Predictions of a model fitted to DFT (not calculations)

At the ML-DFT-r2SCAN level, BeAl2O4 in Ama2, #40 shows a static dielectric constant of 6.4.

At the ML-DFT-r2SCAN level, La6Ba4O13 in Iba2, #45 shows a static dielectric constant of 24.